# Machine-learning estimates for materials that may not exist

At the ML-r2SCAN+rVV10 level, a SnF$_4$(001)/YB$_6$(110) stack (remark: this method failed a lab check) shows an interfacial work of separation of 1.89 J/m². At the ML-r2SCAN+rVV10 level, a Zr$_2$Ni(101)/InSe(0001) (P-6m2) stack (remark: this method failed a lab check) shows an interfacial work of separation of 2.05 J/m². According to ML-r2SCAN+rVV10, P6/mmm HfB2(10-11) on R-3m RbDyS2(0001), fit 2 (remark: this method failed a lab check) has an interfacial work of separation of 0.33 J/m². According to ML-r2SCAN+rVV10, a LaMg(111)/Zr(10-10) stack (remark: this method failed a lab check) has an interfacial work of separation of 2.52 J/m². At the ML-r2SCAN+rVV10 level, P-3m1 Ge2As2Te5(0001) on P63/mmc V2AlC(10-10) (remark: this method failed a lab check) shows an interfacial work of separation of 0.92 J/m². At the ML-r2SCAN+rVV10 level, a RbCl(100)/HfS$_2$(0001) stack (remark: this method failed a lab check) shows an interfacial work of separation of 0.19 J/m². According to ML-r2SCAN+rVV10, an YbIn(100)/PtS(101) stack (remark: this method failed a lab check) has an interfacial work of separation of 2.87 J/m². At the ML-r2SCAN+rVV10 level, a GaSb(110)/InGaO$_3$(0001) stack (remark: this method failed a lab check) shows an interfacial work of separation of 0.72 J/m². At the ML-r2SCAN+rVV10 level, a Ba$_5$Sb$_4$(001)/BaAgP(10-10) stack (remark: this method failed a lab check) shows an interfacial work of separation of 0.83 J/m². At the ML-r2SCAN+rVV10 level, P63mc MoN(10-10) on Fm-3m SrF2(111) (remark: this method failed a lab check) shows an interfacial work of separation of 0.93 J/m². At the ML-r2SCAN+rVV10 level, a GaF$_3$(01-12)/cubic GeTe(110) stack, coincidence cell 3 (remark: this method failed a lab check) shows an interfacial work of separation of 0.40 J/m². According to ML-r2SCAN+rVV10, a HfN(100)/CdZnTe$_2$(100) [zincblende (110)] stack, coincidence cell 3 (remark: this method failed a lab check) has an interfacial work of separation of 1.06 J/m². According to ML-r2SCAN+rVV10, P63mc ZnO(10-10) on Fm-3m SrS(100) (remark: this method failed a lab check) has an interfacial work of separation of 1.00 J/m². According to ML-r2SCAN+rVV10, a WSi$_2$(001)/PbClF(001) stack, coincidence cell 2 (remark: this method failed a lab check) has an interfacial work of separation of 0.43 J/m². According to ML-r2SCAN+rVV10, a Sn(101)/CuGaS$_2$(110) stack (remark: this method failed a lab check) has an interfacial work of separation of 0.67 J/m². At the ML-r2SCAN+rVV10 level, a TiW(110) [bcc (110)]/Al$_2$Ge$_2$O$_7$(100) stack (remark: this method failed a lab check) shows an interfacial work of separation of 3.07 J/m².